| Formula | Space group | System | Theory | Remark | Result |
|---|---|---|---|---|---|
| Sr7Ge5N4 | P21/m | Sr diffusion via vacancies, path: the easiest | ML-r2SCAN+rVV10 on a learned potential's paths | - | diffusion energy barrier 1.06 eV |
| ZnCu2SiSe2S2 | C2 | substitutional N on the Se site | ML-HSE06 | further charges may be stable | transition level ε(0/1-) measured from the VBM 0.39 eV |
| cubic ThTe(110) deposited on orthorhombic ScAlN2(100) [wurtzite (11-20)] | - | - | ML-r2SCAN+rVV10 | this method failed a lab check | work of separation W_sep 1.71 J/m2 |
| epsilon-W2C | - | - | ML-r²SCAN | - | predicted E_gap 0.00 eV |